Properties predicted by machine learning for real and hypothetical materials:

We ran ML-r2SCAN+rVV10 on monoclinic Zr2Cd2GaAsSe5S3 in C2, monoclinic and found that its effective mass of electrons is 0.57 m_e. When trigonal AgCsSnF6 in P312, trigonal is calculated with ML-DFT-r2SCAN, the effective mass of electrons is 0.64 m_e. We ran ML-DFT-r2SCAN on cubic K4SrCu3F12 in Im-3m, cubic and found that its effective mass of electrons is 2.20 m_e. When rhombohedral RbNa2UCl6 in R3, rhombohedral is calculated with ML-r2SCAN+U+rVV10, the effective mass of electrons is 10.0 m_e.